Task: estimate the ML-r²SCANh, of the electrons alone, at long wavelengths result for Y2Ag2SeS3 (Cm).
Answer: refractive index n 2.59